crystal  method  remark  result
Ga0.8125Al0.1875N/Ga0.625In0.375N heterojunction, coherently strained to (0001)-oriented GaN  ML-HSE06 + SOC  this method failed a lab check  valence band discontinuity ΔEv (positive if higher in Al0.1875Ga0.8125N) -0.54 eV
GaP0.125As0.875/Al0.5In0.5P heterojunction, coherently strained to (110)-oriented GaAs  ML-HSE06 + SOC  this method failed a lab check  valence band discontinuity ΔEv (positive if higher in GaAs0.875P0.125) 0.70 eV
MgSe/In0.5Ga0.5As0.25Sb0.75 heterojunction, coherently strained to (110)-oriented GaSb  ML-HSE06 + SOC  this method failed a lab check  valence band discontinuity ΔEv (positive if higher in MgSe) -2.33 eV
AlP0.4375Sb0.5625/InP on AlAs0.25Sb0.75(001)  ML-HSE06 + SOC  this method failed a lab check  valence band discontinuity ΔEv (positive if higher in AlP0.4375Sb0.5625) 0.32 eV
Si0.21875Ge0.78125/Si0.40625Ge0.59375 on Si0.75Ge0.25(001)  ML-HSE06 + SOC  this method failed a lab check  valence band discontinuity ΔEv (positive if higher in Si0.21875Ge0.78125) 0.20 eV
Ga0.4375Al0.5625As/AlP0.5625As0.4375 heterojunction, coherently strained to (110)-oriented GaAs0.6875P0.3125  ML-HSE06 + SOC  this method failed a lab check  valence band discontinuity ΔEv (positive if higher in Al0.5625Ga0.4375As) 0.59 eV
In0.5Al0.3125Ga0.1875P/Al0.4375Ga0.5625As0.625P0.375 heterojunction, coherently strained to (110)-oriented In0.125Al0.875As  ML-HSE06 + SOC  this method failed a lab check  valence band discontinuity ΔEv (positive if higher in In0.5Al0.3125Ga0.1875P) -0.32 eV
In0.0625Al0.875Ga0.0625Sb/AlSb on InP(001)  ML-HSE06 + SOC  this method failed a lab check  valence band discontinuity ΔEv (positive if higher in In0.0625Al0.875Ga0.0625Sb) 0.10 eV
GaAs/Al0.5In0.5As heterojunction, coherently strained to (001)-oriented InP  ML-HSE06 + SOC  this method failed a lab check  valence band discontinuity ΔEv (positive if higher in GaAs) 0.45 eV
Ge/GaAs0.3125P0.6875 on ZnSe(001)  ML-HSE06 + SOC  this method failed a lab check  valence band discontinuity ΔEv (positive if higher in Ge) 0.78 eV
GaSb0.5625P0.4375/GaSb0.9375As0.0625 heterojunction, coherently strained to (001)-oriented GaAs  ML-HSE06 + SOC  this method failed a lab check  valence band discontinuity ΔEv (positive if higher in GaP0.4375Sb0.5625) -0.55 eV
ZnS0.3125Se0.5625Te0.125/Zn0.1875Cd0.3125Mg0.5S heterojunction, coherently strained to (110)-oriented Ge  ML-HSE06 + SOC  this method failed a lab check  valence band discontinuity ΔEv (positive if higher in ZnS0.3125Se0.5625Te0.125) 1.19 eV